Machine-learning estimates, not calculations

HfO2 (space group Pca21), molybdenum in place of one hafnium atom paired with tin in place of one hafnium atom; estimated HSE06; defect-pair binding energy for Mo_Hf(-2) + Sn_Hf(-2) → Mo_Hf–Sn_Hf(-4) -0.32 eV
quartz-type GeO2, arsenic at a germanium site next to hafnium replacing a germanium atom; surrogate HSE06; neutral binding energy 0.44 eV
silicon, Ag on Si's site next to interstitial Cl; estimated HSE06; binding energy at E_F = the valence band's top 0.71 eV
monoclinic ZrO2, Na_Zr-Sr_Zr pair; surrogate HSE06; defect-pair binding energy for Na_Zr(-1) + Sr_Zr(-2) → Na_Zr–Sr_Zr(-3) 0.71 eV
bulk 2H-WS2, vacancy left by a missing W atom and Si at a site normally held by S on neighbouring sites; estimated HSE06; energy lowering upon pairing, Si_S(0) + v_W(0) + h⁺ → Si_S–v_W(+1) 2.59 eV
α-Al2O3, B_Al-N_O complex; estimated HSE06; energy gain upon B_Al(0) + N_O(-1) → B_Al–N_O(-1) 0.63 eV
bixbyite In2O3 (space group Ia-3), Li_In-Si_O complex; surrogate HSE06; Fermi-level-dependent binding energy at the host's own trapped hole's level 3.18 eV
beta-Ga2O3 (space group C2/m), Li on Ga's site next to interstitial Na; surrogate HSE06; energy released by the reaction Li_Ga(-2) + Na_i(+1) → Li_Ga–Na_i(-1) 1.63 eV